titanium hafnium boride TiHf2B (No. 156) by ML-DFT (r2SCAN) => ωp 3.0 eV
CaLa3Fe3Cu6 (Fm-3m) by ML-DFT (r2SCAN) => ωp 2.6 eV
GdZn7Si21Ru30 (No. 229) by ML-DFT (r2SCAN) => ωp 4.1 eV
intermetallic Ti3MoMn4 (No. 123) by ML-DFT (r2SCAN) => ωp 4.3 eV
Rh3Pt38Mo2Ag7In28 (No. 164) by ML-DFT (r2SCAN) => ωp 3.4 eV
barium silver tin germanide Ba4Ag2Sn3Ge5 (No. 6) by ML-r²SCAN, from the Fermi surface => average plasma frequency 2.2 eV
intermetallic Y2MgCu2 (No. 127) by ML-DFT (r2SCAN) => ωp 3.9 eV
copper calcium sulfide Cu3CaS4 (No. 121) by ML-r²SCAN, from the Fermi surface => average plasma frequency 2.7 eV
yttrium copper germanide Y2CuGe5 (No. 10) by ML-DFT (r2SCAN) => ωp 3.5 eV
BaCuSi2 (Pmmn) by ML-DFT (r2SCAN) => ωp 3.6 eV
intermetallic SmSc2Al3Pt (No. 143) by ML-DFT (r2SCAN) => ωp 2.3 eV
La5BRuRh10 (No. 176) by ML-DFT (r2SCAN) => ωp 2.7 eV